Throughout this document, values are a machine-learned model's estimates of what the named functional would produce, not calculations or measurements. Some random noise has been added.

Question: For a silicon substitutional on phosphorus neighboring a rhenium substitutional on indium in ZB InP, what is the complex binding energy (neutral defects, positive means attraction) in ML-predicted DFT-HSE06? Answer: about 0.4 eV.
Next is Mo (110) on TaN-terminated Ta₂N (112̄1) with 4.9e14 H atoms per square centimetre where the two meet (remark: this method has passed no lab check, and failed one on pairs that react), where ML-predicted r2SCAN+rVV10 puts the relaxed separation work (lower of the values for leaving the impurity on the film or on the substrate) at 3.88 J m⁻².
Based on ML-predicted DFT-HSE06, the Eb (positive if bound) for neutral pair from neutral constituents for the In_Ca-Nb_Ca complex in cubic CaF₂ is estimated at 0.1 eV.
If you need the film-substrate work of separation (including relaxation, with the impurity remaining on the surface where it is more stable) for the Al₃Sc (111)/C49-structured TiSi₂ (001) interface after the addition of 4.2 atoms/nm² of Mg (remark: this method has passed no lab check, and failed one on pairs that react), ML-predicted r2SCAN+rVV10 gives 1.79 J m⁻².
The ML-predicted DFT-HSE06 result for the interstitial trapping energy of one Cr atom in an interstitial position bound to the vacancy-dopant cluster Zn4V in Ge (remark: all defects neutral) is about 2.1 eV.
Evaluating the pairing energy (neutral defects, > 0 is attractive) for the complex formed by a Ge substitutional on In and Ta at an interstitial site in cubic indium oxide with ML-predicted DFT-HSE06 gives 0.3 eV.
The predicted association energy (neutral defects, energy cost of separating the pair) for Zr on Ge's site next to interstitial Ag in diamond-cubic Ge (Fd-3m), using ML-predicted DFT-HSE06, is 1.95 eV.
